Machine-learning estimates, not calculations

Task: estimate the ML-estimated r2SCAN+rVV10 result for P4/mmm Sr2Nb5O9(001) on Pm-3m LaB6(111).
Answer: W_sep 0.99 J/m²

Task: estimate the ML-estimated r2SCAN+rVV10 result for Im-3m V(111) on P63/mmc PdTe(10-10).
Answer: W_sep 3.33 J/m²

Q: What does ML-estimated r2SCAN+rVV10 give for P3121 AlPO4(10-10) on R-3c ScBO3(10-11)?
A: The W_sep is 1.65 J/m².

Task: estimate the ML-estimated r2SCAN+rVV10 result for K(110) bonded to matlockite-structured LaOBr(001) (remark: this method failed a lab check: a work of adhesion's change between two substrates).
Answer: W_sep 0.35 J/m²